Q: What does ML-r2SCAN+rVV10 give for cubic SrMg4Te5 (P213)?
A: The isotope-pure κ_ph at T = 300 K, averaged over directions (BTE, r2SCAN) is 1.16 W/(m K).

Q: What does ML-r2SCAN+rVV10 with HSE06 band edges give for As on Mo's site in MoTe2 (P63/mmc) (in the growth that favours it most) (remark: further charges may be stable)?
A: The formation energy with the Fermi level at midgap is 2.49 eV.

Task: estimate the ML-r2SCAN result for tetragonal PuNI (P4/nmm).
Answer: room-temperature resistivity 95 μΩ cm

Task: estimate the ML-r2SCAN result for the (10-10) surface of Hf3GeN2 (P63/mmc).
Answer: workfunction 2.98 eV

Q: What does ML-r2SCAN give for a Hf2Si/AlP(001) Schottky junction?
A: The interfacial energy per unit area (γ_int) is 0.81 J/m².

Task: estimate the ML-RPBE result for the (001) surface of TcPd (P4/nmm).
Answer: RPBE E_ad(CO) -0.99 eV

Q: What does ML-r2SCAN+rVV10 give for amorphous Si76Mg20Ti4 oxide (remark: a learned potential made the glass)?
A: The dens. is 2.45 g/cm³.

Q: What does ML-r2SCAN give for hexagonal RaAl(BO3)F2 (P-62c)?
A: The valence-band hole effective mass is 8.0 m0.

Q: What does ML-r2SCAN+rVV10 give for ZnFeAsSe (R3m) (temperature: 300)?
A: The isotope-pure κ_ph at T = 300 K, averaged over directions (BTE, r2SCAN) is 13.7 W/(m K).

Task: estimate the ML-r2SCAN result for a-TiO2–GeO2–La2O3 (51.2 mol% TiO2, 32.6 mol% GeO2, 16.3 mol% La2O3) (remark: a learned potential made the glass).
Answer: estimated electronic gap counting tail states 3.38 eV

Task: estimate the ML-r2SCAN+U result for the neutral lanthanum vacancy (V_La) in orthorhombic lanthanum titanium trioxide (Pnma) (under lanthanum-rich conditions).
Answer: E_f 3.80 eV

Q: What does ML-r2SCAN+U give for cubic HfZnWSeF8 (Fm-3m)?
A: The valence-band hole effective mass is 9.5 m0.

Task: estimate the ML model of a dielectric-dependent hybrid with spin–orbit coupling result for LaScO3/BaSnO3 on KTaO3(001) (remark: this method failed a lab check).
Answer: conduction band step from LaScO3 to BaSnO3 -3.26 eV

Task: estimate the ML-r2SCAN with HSE06 band edges result for a rubidium interstitial (Rb_i) in orthorhombic Rb3AgO2 (Ibam) (growth conditions giving the lowest defect formation energy) (remark: further charges may be stable).
Answer: formation energy with the Fermi level at midgap 1.66 eV

Task: estimate the ML-r2SCAN result for amorphous Y43Si31Sr17Ti9 oxide (remark: a learned potential made the glass).
Answer: estimated electronic gap counting tail states 3.66 eV

Q: What does ML-r2SCAN+rVV10 give for amorphous Sn35In30Zn31Zr4 oxide (remark: a learned potential made the glass)?
A: The elastic modulus is 113 GPa.

Q: What does ML-r2SCAN+rVV10 give for monoclinic KHY2O4 (10-2) (P21/c)?
A: The specific surface energy is 0.78 J/m².

Q: What does ML-r2SCAN+rVV10 give for two-layer Ta3Br8 (remark: this method failed a lab check)?
A: The reversible work of separation per unit interface area is 0.238 J/m².

Task: estimate the ML-r2SCAN+rVV10 result for the Cr(100)/WS2 monolayer contact.
Answer: work per unit area to rigidly separate the interface 2.28 J/m²

Q: What does ML-r2SCAN give for ScTi4Mn2 (I4/mmm)?
A: The bulk modulus is 83 GPa.

Q: What does ML-r2SCAN give for rhombohedral AgCoSe2 (R-3m)?
A: The average linear thermal expansion coefficient at 300 K is 9.8 ppm/K.

Q: What does ML-r2SCAN+rVV10 with HSE06 band edges give for Sc(0001) on top of Y2SiO5(−111)?
A: The Schottky barrier Φ_n is 1.68 eV.

Task: estimate the ML-r2SCAN result for a Be/β-Ga2O3(-201) Schottky junction.
Answer: interfacial energy per unit area (γ_int) -3.80 J/m²

Task: estimate the ML-r2SCAN+rVV10 result for monoclinic Rb4Li2Al8Ga3Sb13 (Cc) (temperature: 300).
Answer: isotope-pure κ_ph at T = 300 K, averaged over directions (BTE, r2SCAN) 1.24 W/(m K)

Q: What does ML-r2SCAN+rVV10 with HSE06 band edges give for zirconium substituting for scandium (Zr_Sc) in orthorhombic scandium oxychloride (Pmmn) (growth conditions giving the lowest defect formation energy) (remark: further charges may be stable)?
A: The formation energy with the Fermi level at midgap is -1.03 eV.

Q: What does ML-r2SCAN give for monoclinic SrPtSn2 (P21/m)?
A: The plasma frequency is 4.33 eV.

Task: estimate the ML-r2SCAN+rVV10 result for a-Ag14Ge27Si10S49 (at.%) (remark: a learned potential made the glass).
Answer: elastic modulus 35.9 GPa

Q: What does ML-r2SCAN with HSE06's shift give for a-P2O5–ZrO2–SiO2 (25 mol% P2O5, 41.2 mol% ZrO2, 33.8 mol% SiO2) (remark: a learned potential made the glass; this method failed a lab check)?
A: The estimated E_Tauc is 5.83 eV.

Q: What does ML-r2SCAN give for Zr4In3Al (P4/mmm)?
A: The ΔH_f is -0.44 eV per atom.

Q: What does ML-r2SCAN give for a crystalline IrPt gate on a-HfO2 (remark: a learned potential made the glass)?
A: The unrelaxed W_ad is 1.41 J/m².

Task: estimate the ML-r2SCAN result for monoclinic Ba2MgAg2S4O17 (001) (C2/m).
Answer: specific surface energy 0.37 J/m²

Task: estimate the ML-r2SCAN result for monoclinic Sc3CoSi3 (20-1) (C2/m).
Answer: workfunction 3.10 eV